{"formula": "CaCoF4", "sg": "I4/mcm, no. 140", "xc": "ML-r2SCAN+U", "remark": "without LO-TO splitting", "top optical phonon [cm-1]": 471}
{"formula": "Cs2MnCN12O4", "sg": "P2_1/m, no. 11", "xc": "ML-r2SCANh", "remark": "without LO-TO splitting", "top optical phonon [cm-1]": 2159}
{"formula": "V3Co4Re2NiRh2", "sg": "Cm, no. 8", "xc": "ML-r2SCAN", "remark": "without LO-TO splitting", "top optical phonon [cm-1]": 307}
{"formula": "In3Ag2Bi4SbPtS13", "sg": "P212121", "xc": "ML-r2SCAN", "remark": "without LO-TO splitting", "top optical phonon [cm-1]": 343}
{"formula": "SrSnSe2", "sg": "Ibam, no. 72", "xc": "ML-r2SCAN", "remark": "without LO-TO splitting", "top optical phonon [cm-1]": 168}
{"formula": "K5PaS5", "sg": "C2/m, no. 12", "xc": "ML-r2SCAN", "remark": "without LO-TO splitting", "top optical phonon [cm-1]": 307}
{"formula": "BaBe2(PO4)2", "sg": "P-3", "xc": "ML-r2SCAN", "remark": "without LO-TO splitting", "top optical phonon [cm-1]": 1218}
{"formula": "YWN3", "sg": "R3c", "xc": "ML-r2SCAN", "remark": "without LO-TO splitting", "top optical phonon [cm-1]": 972}